# Properties predicted by machine learning for materials that may not exist (not calculations)

* orthorhombic LiCuVO₄ (lithium copper vanadate) (space group Pnma, no. 62), temperature: 300 K: ML-DFT (r2SCAN) isotopically pure lattice thermal conductivity 2.8 W/m·K
* triclinic Ba₃Li₃Y₃Bi₂As₂S₁₅ (space group P1̄, no. 2), temperature: 300 K: ML-DFT (r2SCAN) isotopically pure lattice thermal conductivity 0.9 W/m·K
* tetragonal MgCdSn₂As₄ (space group I4̄, no. 82), temperature: 300: ML-DFT (r2SCAN) Tr(κL)/3 of the isotopically pure material at 300 K (BTE, r2SCAN functional) 9 W/m·K
* triclinic Fe₂ScSbS₅ (space group P1̄, no. 2), temperature: 300 K: ML-r2SCAN+rVV10 isotopically pure lattice thermal conductivity 1.5 W/m·K
* trigonal NaLaCd₂S₄ (space group P3̄m1, no. 164), temperature: 300: ML-DFT (r2SCAN) Tr(κL)/3 of the isotopically pure material at 300 K (BTE, r2SCAN functional) 2.5 W/m·K
* triclinic Hf₇TiBi₄S₂₂ (space group P1̄, no. 2): ML-r2SCAN+rVV10 Tr(κL)/3 of the isotopically pure material at 300 K (BTE, r2SCAN functional) 1.7 W/m·K
* orthorhombic BiB₂Sb₃O₁₂ (space group Pna2₁, no. 33), temperature: 300 K: ML-DFT (r2SCAN) isotopically pure lattice thermal conductivity 4 W/m·K
* rhombohedral Rb₂GdErTe₄ (space group R3̄m, no. 166), temperature: 300 K: ML-r2SCAN+rVV10 isotopically pure lattice thermal conductivity 2.2 W/m·K
* orthorhombic Ba₂Mg₅Zn₅As₃P₇ (space group Fmm2, no. 42), temperature: 300: ML-DFT (r2SCAN) Tr(κL)/3 of the isotopically pure material at 300 K (BTE, r2SCAN functional) 2.0 W/m·K
* triclinic Cd₄Sn₂Hg₂GeSe₁₂ (space group P1̄, no. 2), temperature: 300: ML-r2SCAN+rVV10 Tr(κL)/3 of the isotopically pure material at 300 K (BTE, r2SCAN functional) 0.6 W/m·K
* rhombohedral Ca₃La(BO₃)₃ (space group R3̄, no. 148), temperature: 300: ML-DFT (r2SCAN) Tr(κL)/3 of the isotopically pure material at 300 K (BTE, r2SCAN functional) 1.1 W/m·K
* trigonal AgGaS₂ (silver thiogallate) (space group P3m1, no. 156), temperature: 300 K: ML-DFT (r2SCAN) isotopically pure lattice thermal conductivity 1.1 W/m·K